Estimates for ideal, clean interfaces

Compound, Theory, Remark, Ideal work of separation [J/m^2]
tetragonal Ta2Ni(110) on top of bcc V(111), surrogate r²SCAN+rVV10, -, 5.34
P63/mmc Ta2GaC(0001) on Pm-3m TiTc(111), surrogate r²SCAN+rVV10, -, 4.89
hexagonal TaSi2(10-11) on top of hexagonal Ti(10-10), surrogate r²SCAN+rVV10, -, 4.65
P6/mmm SrAg5(11-21) on Fd-3m LaRu2(111), surrogate r²SCAN+rVV10, -, 2.08
In(101)/YB6(111) interface, surrogate r²SCAN+rVV10, "this method has passed no lab check, and failed one on pairs that react", 0.93
cubic HfO2(110) on top of SiC(110) [F-43m], surrogate r²SCAN+rVV10, -, 2.52
α-Ga(111) on top of cubic CoSi2(110), surrogate r²SCAN+rVV10, -, 2.28
Ir(001)/Si2N2O(110) interface, surrogate r²SCAN+rVV10, this method failed its lab check, 2.32